Estimated by a model fitted to DFT

| Formula | Functional | Remark | W_sep [J m-2] |
|---|---|---|---|
| P6/mmm ZrB2(0001) on Pm-3m Rb3AuO(110) | estimated r2SCAN+rVV10 | this method failed a lab check: work of separation | 0.67 |
| P63/mmc InSe(0001) on R3c Ag3AsS3(11-20) | estimated r2SCAN+rVV10 | - | 0.28 |
| tetragonal MoO2 (101)/orthorhombic Ti3B4 (001) junction | estimated r2SCAN+rVV10 | - | 3.25 |
| P42/mnm SnO2(100) on Pnna BiTaO4(110) | estimated r2SCAN+rVV10 | - | 1.78 |
| cubic CdSe (110)/rhombohedral BiAlO3 (11-20) junction | estimated r2SCAN+rVV10 | - | 0.81 |
| Pnma IrSi(101) on P-3m1 La2O2S(01-11) | estimated r2SCAN+rVV10 | this method failed a lab check: work of separation | 1.06 |
| tetragonal Hf2Si (101)/pyroxene-type BiGaO3 (100) junction | estimated r2SCAN+rVV10 | this method failed a lab check: work of separation | 3.02 |
| CsCl-type TbZn (110)/hexagonal LaZn5 (11-21) junction | estimated r2SCAN+rVV10 | - | 2.17 |
| P21212 Pd7Se4(010) on Pm-3m NbIr3(100) | estimated r2SCAN+rVV10 | - | 4 |
| Pnma SrNbO3(010) on Fm-3m Au(100) | estimated r2SCAN+rVV10 | - | 1.87 |
| α-CdP2 (010)/cubic Rb2SnCl6 (100) junction | estimated r2SCAN+rVV10 | - | 0.37 |
| tetragonal W2B (101)/monoclinic CoGe (001) junction | estimated r2SCAN+rVV10 | - | 4.59 |
| tetragonal Mo3B2 (201)/cubic NdSe (100) junction | estimated r2SCAN+rVV10 | - | 2.17 |
| orthorhombic BeSiN2 (100)/tetragonal RbAlF4 (111) junction | estimated r2SCAN+rVV10 | - | 1.1 |
| tetragonal CuAu (110)/tetragonal NbP (001) junction | estimated r2SCAN+rVV10 | - | 3.64 |
| orthorhombic LaRh (010)/hexagonal Ni3N (0001) junction | estimated r2SCAN+rVV10 | - | 2.88 |